Estimates from a network trained on simulations for known or invented materials (not simulated directly)

AuRh3Ta2 (Cmmm) by ML-DFT-r2SCAN -> elastic stiffness C11 336 GPa
O4RuY (Pc) by ML-DFT-r2SCAN -> elastic stiffness C11 257 GPa
Pd6ScSr (P4/mmm) by ML-DFT-r2SCAN -> elastic stiffness C11 153 GPa
Pd5RhZn6 (Cmmm) by ML-DFT-r2SCAN -> elastic stiffness C11 258 GPa
AgBa5Sr2 (Pbam) by ML-DFT-r2SCAN -> elastic stiffness C11 18 GPa
ClSe2Tl5 (I4/mcm) by ML-r²SCAN+rVV10 -> elastic stiffness C11 43 GPa
CuPt2Sc4 (R-3m) by ML-DFT-r2SCAN -> elastic stiffness C11 159 GPa
BaKNiO6U (P31c) by ML-DFT-r2SCAN -> elastic stiffness C11 186 GPa
Fe2AsO2 (Im-3m) by ML-DFT-r2SCAN -> elastic stiffness C11 207 GPa
CoP2S8Zr (C2/m) by ML-DFT-r2SCAN -> elastic stiffness C11 50 GPa
LaAs2Ge2 (P-3m1) by ML-DFT-r2SCAN -> elastic stiffness C11 99 GPa
Cu4PdSn (F-43m) by ML-DFT-r2SCAN -> elastic stiffness C11 193 GPa
GaMgPdPu (F-43m) by ML-DFT-r2SCAN -> elastic stiffness C11 108 GPa
CaCoH5 (P2_1/c) by ML-DFT-r2SCAN -> elastic stiffness C11 117 GPa
Nb3Si5 (Fdd2) by ML-DFT-r2SCAN -> elastic stiffness C11 381 GPa
Cl6H16N4Zn (P4/mnc) by ML-r²SCAN+rVV10 -> elastic stiffness C11 38 GPa
ORa2Se (Pmn2_1) by ML-r²SCAN+rVV10 and r²SCAN -> elastic stiffness C11 73 GPa
Zn2PtF6 (C2/c) by ML-r²SCAN+rVV10 -> elastic stiffness C11 77 GPa
Fe5Rh6Sn (P2_13) by ML-DFT-r2SCAN -> elastic stiffness C11 291 GPa
F2GaGeTi4 (P-6m2) by ML-DFT-r2SCAN -> elastic stiffness C11 180 GPa
F6GaY (Fm-3m) by ML-DFT-r2SCAN -> elastic stiffness C11 234 GPa
MgNb2Pd (Cmmm) by ML-DFT-r2SCAN -> elastic stiffness C11 194 GPa
Nb4ZnGaC2 (P-6m2) by ML-DFT-r2SCAN -> elastic stiffness C11 315 GPa
As4Cu3La2Pt (P-4m2) by ML-DFT-r2SCAN -> elastic stiffness C11 142 GPa